Estimates for ideal, clean interfaces

P63/mmc Mg(0001) on R-3m KLaTe2(10-11) by estimated r2SCAN+rVV10 (remark: this method failed a lab check: work of separation) -> ideal work of separation (W_sep) 0.3 J m⁻²
I4/mmm NbGa3(001) on I4/mmm Tb2O2Te(102) by estimated r2SCAN+rVV10 (remark: this method failed a lab check: work of separation) -> ideal work of separation (W_sep) 1.3 J m⁻²
Fddd TiSi2(010) on a Pmmn TaNi3(001) substrate by estimated r2SCAN+rVV10 -> ideal work of separation (W_sep) 3.9 J m⁻²
Pm-3n V3Sn(100) on a Pnma PrScO3(001) substrate by estimated r2SCAN+rVV10 (remark: this method failed a lab check: work of separation) -> ideal work of separation (W_sep) 2 J m⁻²
Ir(001) on NbB(010) (CrB structure) by estimated r2SCAN+rVV10 (remark: this method has passed no lab check, and failed one on pairs that react) -> separation work 5.9 J m⁻²
Im-3m Ta(111) on a R-3m Ge4As2Te7(0001) substrate by estimated r2SCAN+rVV10 (remark: this method failed a lab check: work of separation) -> ideal work of separation (W_sep) 3.3 J m⁻²
Pm-3m LiTl(110) on an I4/mmm MoSi2(101) substrate by estimated r2SCAN+rVV10 -> ideal work of separation (W_sep) 1.7 J m⁻²
P6/mmm SrAg5(10-10) on Pm-3m ScPt3(100) by estimated r2SCAN+rVV10 -> ideal work of separation (W_sep) 2.8 J m⁻²
Fm-3m ZrO2(111) on Fm-3m K2PtCl6(111) by estimated r2SCAN+rVV10 -> ideal work of separation (W_sep) 0.5 J m⁻²
P63/mmc InSe(0001) on Fd-3m ZnFe2O4(111) by estimated r2SCAN+rVV10 -> ideal work of separation (W_sep) 0.4 J m⁻²
TiSi(210)–Ti(0001) interface by estimated r2SCAN+rVV10 (remark: this method has passed no lab check, and failed one on pairs that react) -> separation work 3.8 J m⁻²
Fm-3m Al(100) on a R-3m PtTe(0001) substrate by estimated r2SCAN+rVV10 -> ideal work of separation (W_sep) 0.9 J m⁻²
TaN-terminated Ta2N(−12−11)–Pt(111) interface by estimated r2SCAN+rVV10 (remark: this method has passed no lab check, and failed one on pairs that react) -> separation work 5 J m⁻²
Pm-3m BaNbO3(110) on a Fm-3m Rh(110) substrate by estimated r2SCAN+rVV10 -> ideal work of separation (W_sep) 2 J m⁻²
Pm-3m ScPd3(100) on a P-3m1 MgBr2(0001) substrate by estimated r2SCAN+rVV10 (remark: this method failed a lab check: work of separation) -> ideal work of separation (W_sep) 0.4 J m⁻²
Fm-3m SrCl2(111) on a R-3m Th3N4(0001) substrate by estimated r2SCAN+rVV10 -> ideal work of separation (W_sep) 0.4 J m⁻²
Fm-3m ThN(100) on a Pnma Sr2Ge(001) substrate by estimated r2SCAN+rVV10 (remark: this method failed a lab check: work of separation) -> ideal work of separation (W_sep) 0.9 J m⁻²
P4/nmm ZrSiS(001) on a Fd-3m LaRu2(110) substrate by estimated r2SCAN+rVV10 -> ideal work of separation (W_sep) 2 J m⁻²
Cmcm TiSi2(010) on Cmcm Gd3NbO7(010) by estimated r2SCAN+rVV10 (remark: this method failed a lab check: work of separation) -> ideal work of separation (W_sep) 0.9 J m⁻²
Pmmn CuTe(001) on P-43m Cu3TaSe4(100) by estimated r2SCAN+rVV10 (remark: this method failed a lab check: work of separation) -> ideal work of separation (W_sep) 0.5 J m⁻²
Pm-3m Ti3AlC(111) on a P-31m Ta2N(0001) substrate by estimated r2SCAN+rVV10 -> ideal work of separation (W_sep) 6.1 J m⁻²
Fm-3m NbN(100) on a P4/nmm LiOH(001) substrate by estimated r2SCAN+rVV10 (remark: this method failed a lab check: work of separation) -> ideal work of separation (W_sep) 0.6 J m⁻²
P-62m Pt2Ge(10-10) on a Pmmn Cu3Sn(001) substrate by estimated r2SCAN+rVV10 -> ideal work of separation (W_sep) 2.5 J m⁻²
Fm-3m MgO(100) on a P42/mnm MnO2(100) substrate by estimated r2SCAN+rVV10 -> ideal work of separation (W_sep) 1.1 J m⁻²